Output of a DFT surrogate

Calculations on SrScO$_5$V (space group C2/c) with ML-r2SCAN yield a hole eff. mass of 2.32 m0.

With ML-r2SCAN, we obtain for a (100) slab of Cd$_3$ZnS$_4$ (space group P-43m) an ionisation energy of 5.85 eV.

Calculations on glassy Bi$_{0.7}$La$_{0.25}$O$_{0.05}$ (2.229 g/cc) with ML-r²SCAN+rVV10 (remark: a learned potential made the glass) yield an energy of formation ΔE$_f$ of -0.64 eV/atom.

With ML-r²SCAN+rVV10 with HSE06 band edges, we obtain for R-3c Ti2O3(01-12) on Pm-3m SrTiO3(110) (remark: this method failed a lab check) an electron barrier height of 0.04 eV.

With ML-r²SCAN+U, we obtain for CoGeNpO$_6$ (space group P4$_2$nm) (T = 300 K) a lattice thermal conductivity without isotope scattering of 9.3 W/m·K.

Calculations on Ga2TeS5 (space group P1) with ML-r²SCAN+rVV10 yield a hole eff. mass of 1.83 m0.

Calculations on SnZnN$_2$ (space group P-4m2) with ML-r²SCAN+rVV10 yield an E$_{form}$ of -0.09 eV/atom.

Calculations on Ge$_{0.6}$Zn$_{0.4}$O$_{1.6}$ on GaN with ML-r²SCAN with hybrid band edges (remark: a learned potential made the glass; this method failed a lab check) yield an electron injection barrier of 0.62 eV.

Calculations on a (11-20) slab of BaSiF$_6$ (space group R-3m) with ML-r2SCAN yield an ionisation energy of 9.16 eV.

With ML-PBEsol+U, we obtain for WTl$_2$O$_6$ (space group Aea2) an optical permittivity ε$_{opt}$ of 7.05.

Calculations on ThW$_3$S$_8$ (space group P-6m2) with ML-r²SCAN+rVV10 yield an orientation-averaged linear expansion coefficient α(300 K) of 7.2 ppm/K.

With ML-r²SCAN+rVV10 with HSE06 band edges, we obtain for P21/c As2S3(010) on Pnma MgB4(100) a ΔE$_v$ (As$_2$S$_3$ relative to MgB$_4$) of -2.35 eV.

With ML-r²SCAN+rVV10, we obtain for monolayer h-BN on Cd(10-10) an energy per unit area to separate the interface into unrelaxed slabs of 0.31 J m-2.

Calculations on Hf-ended SrHfO$_3$(010) with a Cd(0001) overlayer with ML-r²SCAN+rVV10 (remark: this method failed a lab check) yield an ideal work of separation of 0.70 J m-2.

With ML-r²SCAN+D3, we obtain for amorphous Ge25As9Sb9Te57 (remark: a learned potential made the glass) a per-atom formation energy of 0.06 eV/atom.

Calculations on Ga$_{0.9}$Zn$_{0.1}$O$_{1.45}$ on 4H-SiC with ML-r²SCAN with hybrid band edges (remark: a learned potential made the glass; this method failed a lab check) yield an electron injection barrier of -1.11 eV.